# Estimates from a network trained on simulations for real and hypothetical materials (not simulated directly)

| compound | space group | case | functional | remark | result |
|---|---|---|---|---|---|
| HfZr<sub>3</sub>O<sub>8</sub> | P1, #1 | point defect W<sub>i</sub> | an ML model of the study of a defect (r2SCAN, against HSE06's band edges, with one trapped carrier's self-interaction removed) | further charges may be stable | mid-gap defect formation energy in the most favourable chemical-potential limit 1.96 eV |
| La<sub>2</sub>Sc<sub>4</sub>Al<sub>21</sub>Fe<sub>4</sub> | R-3m, #166 | - | ML-r²SCAN | - | modulus of rigidity 75 GPa |